Machine-learning estimates, not calculations

polar orthorhombic HfO2 (Pca2_1), Zr replacing Hf paired with In replacing Hf (Zr_Hf–In_Hf) by surrogate HSE06 -> binding energy (positive if they attract) (Fermi level at mid-gap) 0.01 eV
corundum (Al2O3), Zr replacing Al paired with Br replacing O (Zr_Al–Br_O) by estimated HSE06 -> binding energy (positive if they attract) (Br_O(-1) + Zr_Al(-1) → Br_O–Zr_Al(-2)) 1.29 eV
beta-Si3N4, N vacancy paired with Sr replacing Si (V_N–Sr_Si) by ML-HSE06 -> binding energy (positive if they attract) (Sr_Si(0) + v_N(+1) → Sr_Si–v_N(+1)) 4 eV
4H-SiC, N interstitial paired with Ta replacing C (N_i–Ta_C) by ML-HSE06 -> binding energy (positive if they attract) (between neutral defects) 2.14 eV